NaSr3Cd3Sb3Br14 (P4mm, No. 99) by ML-hybrid DFT (HSE06) -> predicted band gap 0.9 eV
sodium bismuth copper chloride NaBiCuCl6 (C2, No. 5) by ML-r2SCAN+rVV10 -> effective mass of holes 7 m_0
lutetium nickel oxide LuNiO2 (P6_3/mcm, No. 193), interstitial O by ML-hybrid DFT (HSE06) (remark: further charges may be stable) -> E(+1/0) - E_VBM 0.5 eV
C5H11F3N2 (P-1) by ML-r2SCAN+rVV10 -> enthalpy of formation -0.6 eV/atom
rubidium titanium fluoride Rb2TiF6 (Fm-3m, No. 225) by ML-DFT (r2SCAN) -> bulk elastic modulus 19 GPa
Au(001) on Sn-ended CaSnO3(010) (orthorhombic perovskite structure) by ML-r2SCAN+rVV10 (remark: this method failed a lab check) -> interfacial cleavage energy 1.2 J/m2
film of K2PtCl6(111) on Li3P(0001) by ML-r2SCAN+rVV10 (remark: this method failed a lab check) -> work of separation (WoS) 0.7 J/m2
HfN(100)/1L-ZrS3 contact by ML-r2SCAN+rVV10 with HSE06 band edges (remark: this method failed a lab check) -> Schottky barrier to the conduction band 0.1 eV
LuOI (P4/nmm), (112) surface by ML-r2SCAN+rVV10 -> γ_surf 0.7 J/m2
Ag2HgMg3Al2Te8 (P1) by ML-r2SCAN+rVV10 -> bulk elastic modulus 43 GPa
amorphous Zr–Hf–La–O (24.6 at.% Zr, 6.7 at.% Hf, 2.4 at.% La and 66.3 at.% O) by ML-r2SCAN with HSE06's shift (remark: a learned potential made the glass; this method failed a lab check) -> predicted Tauc bandgap E_g 5.1 eV
tantalum potassium carbide TaKC2 (R-3m, No. 166), (10-14) surface by ML-DFT (r2SCAN) -> adsorption energy of CO calculated with the r²SCAN functional -1.4 eV
actinium beryllium oxide Ac4Be3O9 (P2_12_12_1, No. 19), (001) surface, from the bulk band edges by ML-DFT (r2SCAN) -> ionization energy 4.6 eV
Ag(001)/γ-LiAlO2-type LiAlO2(100) by ML-r2SCAN+rVV10 with HSE06 band edges -> Schottky barrier to the conduction band 2.3 eV
NiSi2(111)/1L-SnSe2 contact by ML-r2SCAN+rVV10 with HSE06 band edges (remark: this method failed a lab check) -> Schottky barrier to the conduction band 0.0 eV
lithium strontium ruthenium oxide LiSr3RuO6 (R-3c, No. 167) by ML-DFT (r2SCAN) -> modulus of elasticity in shear 57 GPa
scandium silver oxide Sc3AgO6 (P2/m, No. 10) by ML-DFT (r2SCAN) -> electronic contribution to the dielectric constant 6.1
NiGeTeO6 (P42nm) by ML-DFT (r2SCAN) -> r2SCAN high-frequency relative permittivity 4.5
Mg3AgZn intermetallic (Cmcm, No. 63) by ML-DFT (r2SCAN) -> unscreened plasma frequency 7.0 eV
C2H10F10N2Ce2(20-1) slab (C2/c, No. 15), from the bulk band edges by ML-r2SCAN+rVV10 -> ionization energy 8.5 eV
amorphous Si–Al–B–O (26.7 at.% Si, 4.5 at.% Al, 3.5 at.% B and 65.3 at.% O) by ML-r2SCAN with HSE06's shift (remark: a learned potential made the glass; this method failed a lab check) -> predicted Tauc bandgap E_g 7.4 eV
Ge9CO20 (I-4) by ML-PBE0 -> enthalpy of formation -1.6 eV/atom
TiSb2–SiGe(100) interface by ML-DFT (r2SCAN) -> interface energy per unit area 1.0 J/m2
ZnGa2Sn2 intermetallic (P4/mbm, No. 127) by ML-DFT (r2SCAN) -> unscreened plasma frequency 7.8 eV
barium hafnium selenide Ba3HfSe5 (C2/c, No. 15), at 300 K by ML-DFT (r2SCAN) -> κ_L (isotopically pure) 0.8 W m-1 K-1
β-Ga2O3/β-(Al0.125Ga0.875)2O3 heterojunction on a (010) β-Al0.75In0.25GaO3 substrate by an ML model of a dielectric-dependent hybrid + SOC (remark: this method failed a lab check) -> conduction-band offset (second layer minus the first layer) 0.2 eV
Sc3Ni4 intermetallic (Cmmm, No. 65) by ML-DFT-PBEsol -> enthalpy of formation -0.4 eV/atom
Ta4Ru intermetallic (I4/m, No. 87), (211) surface by ML-DFT (r2SCAN) -> vacuum work function 4.0 eV
Pnma SrSnO3(001) on Fd-3m Ge(110) by ML-r2SCAN+rVV10 (remark: this method failed a lab check) -> work of separation (WoS) 1.7 J/m2
Fe3Ir on amorphous HfO2 by ML-DFT (r2SCAN) (remark: a learned potential made the glass; this method failed a lab check) -> effective work function (EWF) 4.3 eV
Ba4CaZn (P4/mmm), neutral Ba vacancy, Ba-rich by ML-DFT (r2SCAN) -> energy of formation 1.0 eV
Be4ZrN4 (P2/c) by ML-DFT (r2SCAN) -> predicted band gap 2.1 eV